Estimated by a model fitted to DFT

According to ML-predicted r²SCAN+rVV10, hexagonal HfB2 (10-11) on a fcc Ag (111) substrate has an ideal work of separation of 2.27 J/m2. At the ML-predicted r²SCAN+rVV10 level, α2-Ti3Al (10-10) on an orthorhombic K2PtS2 (011) substrate (remark: this method failed a lab check: work of separation) shows an ideal work of separation of 1.34 J/m2.